Estimated by a model fitted to DFT

the hexagonal BaAg$_5$(0001)/trigonal HfTe$_2$(0001) interface was studied in ML-estimated r2SCAN+rVV10, where its work of separation per unit area equals 0.87 J m⁻².